ML-r²SCAN+rVV10 with HSE06 band edges predicts that GeAsSe (001) deposited on ZnGa₂O₄ (100) has a barrier height for holes going from GeAsSe to ZnGa₂O₄ of 2.47 eV.
ML-r²SCAN+rVV10 with HSE06 band edges predicts that YScO₃ (100) deposited on tetragonal PbTiO₃ (100) has a barrier height for holes going from YScO₃ to PbTiO₃ of -0.82 eV.
ML-r²SCAN+rVV10 with HSE06 band edges predicts that I4mm Pb2ZrTiO6(100) [perovskite (110)] on P21/c Ba3P14(010) has a barrier height for holes going from Pb₂ZrTiO₆ to Ba₃P₁₄ of -1.17 eV.
ML-r²SCAN+rVV10 with HSE06 band edges predicts that P21/c Pb2O3(100) on R-3m CuRhO2(10-14) has a barrier height for holes going from Pb₂O₃ to CuRhO₂ of -0.52 eV.